Estimated by a model fitted to DFT

With surrogate r2SCAN+rVV10, we obtain for Pnma Nb2C(201) on Cmcm LaRh(001) a work of separation per unit area of 3.2 J/m^2.

Calculations on Fm-3m Pd(111) on Pmn21 Te2SO7(110) with surrogate r2SCAN+rVV10 (remark: this method failed a lab check: work of separation) yield a work of separation per unit area of 1 J/m^2.

Calculations on the D022 NbGa3(112)/cubic ZrB12(100) interface with surrogate r2SCAN+rVV10 yield a work of separation per unit area of 3.3 J/m^2.

Calculations on the C15 YRh2(100)/hexagonal LaGa2(0001) interface with surrogate r2SCAN+rVV10 yield a work of separation per unit area of 3.2 J/m^2.